Estimated by a model fitted to DFT

β-Ga2O3, Ba on Ga's site next to interstitial Ni | ML-predicted HSE06 (remark: shallow levels aren't counted) | 0/-1 thermodynamic level (from VBM): 3.63 eV
alpha-Al2O3 [R-3c], substitutional boron on the aluminum sublattice next to carbon substituting for aluminum | ML-predicted HSE06 | complex binding energy with E_F at the valence band's top: 0.17 eV
AlAs [F-43m], La on the Al site paired with a Al vacancy with charge -3, zinc-blende | ML-predicted r2SCAN | migration barrier: 2.44 eV
4H-SiC, Al_Si-N_C complex | surrogate HSE06 | neutral binding energy: 3.94 eV
HfZrO4 [Pc], 1NN complex of Si occupying one Zr site with Sr on the Zr sublattice, an ordered alloy | surrogate HSE06 | binding energy of the pair in charge state 0: 1.55 eV
zinc-blende ZnS [F-43m], Sn substituting for Zn with Hf at a site normally held by Zn as its nearest neighbour | estimated HSE06 (remark: shallow levels aren't counted) | distance of the +2/0 level below the conduction band: 0.94 eV
GaSb [F-43m], Ag migration by the vacancy mechanism, zinc-blende, on Ga's site, paired with a vacancy of Ga, charge +1 | estimated r2SCAN | diffusion barrier: 1.43 eV
β-Si3N4, P on N's site next to Ti on Si's site | ML-predicted HSE06 (remark: shallow levels aren't counted) | -1/-2 thermodynamic level (from VBM): 5.01 eV
monoclinic HfO2 [P21/c], Co_i defect and La at a site normally held by Hf on neighbouring sites | ML-estimated HSE06 (remark: shallow levels aren't counted) | transition level above valence band (-1/-2): 5.25 eV
diamond cubic Si, interstitial C next to interstitial Co | ML-estimated HSE06 | pair binding energy for a Fermi level at the valence band's top: 0.66 eV
BeO, interstitial W carrying total charge +1, wurtzite | surrogate HSE06 | kinetic barrier to long-range diffusion: 2 eV
α-quartz SiO2, interstitial Be next to interstitial Li | estimated HSE06 (remark: shallow levels aren't counted) | position of the +3/+1 level above the VBM: 3.76 eV
BN, mobile interstitial Cr with charge +2, hexagonal | surrogate HSE06 | migration enthalpy: 0.46 eV
monoclinic ZrO2 [P21/c], Se-on-O substitution in the first coordination shell of In at a site normally held by Zr | ML-predicted HSE06 | complex binding energy, In_Zr(-1) + Se_O(0) → In_Zr–Se_O(-1): 0.5 eV
2H-WSe2, Cl replacing a Se atom next to a K_i interstitial | ML-estimated HSE06 | binding energy evaluated at the conduction band's bottom: 0.1 eV
bixbyite In2O3, Mn-on-In substitution immediately neighbouring Sr at a site normally held by In | surrogate HSE06 | charge-conserving binding energy for Mn_In(+1) + Sr_In(0) → Mn_In–Sr_In(+1): 1.01 eV